Properties predicted by machine learning (not simulated directly)

[ML-r2SCAN] orthorhombic Al2 As3 K3 O12 (Pna21), (100)-oriented surface: surface energy = 0.74 J m⁻²
[ML-r2SCAN] Sc6Ta3C6S2O (P63/mmc), (0001) surface: surface energy = 1.45 J m⁻²
[ML-r2SCAN] LiV3O6 (Cm), (100) surface: surface energy = 0.76 J m⁻²
[ML-r2SCAN] Y5Ge3H (P63/mcm), (0001) surface: surface energy = 1.14 J m⁻²